# Approximate values from a learned model for materials that may not exist

Ni5Pd3 (space group I-4m2); ML-r2SCAN meta-GGA; density: 10.3 g/cm³
YbMg2Bi2 (space group P-3m1); ML-r2SCAN meta-GGA; cohesive energy: 2.68 eV/atom
Ti2Be2GaRhPb (space group P2/c); ML-r2SCAN meta-GGA; highest plasma frequency: 2.64 eV
niobium carbide (001) with a molybdenum(110) overlayer; ML-r2SCAN+rVV10 (remark: this method failed a lab check); work of adhesion (at most twice the metal's surface energy): 3.80 J/m²
W2Re3O2N8H5 (space group Cm); ML-r2SCAN+rVV10; electron density of states mass: 1.59 m_e
Gd3HgP (space group Pm-3m); ML-r2SCAN+rVV10; magnetisation: 1.771 T
La6MgMnAlGaO14 (space group P1); ML-r2SCAN shifted to the HSE06 gap; efficiency of an ideal solar cell 0.5 μm thick by direct absorption: 0.2 %
Si14H10GaNO2 (space group P21); ML-HSE06 hybrid DFT; predicted least direct gap: 2.46 eV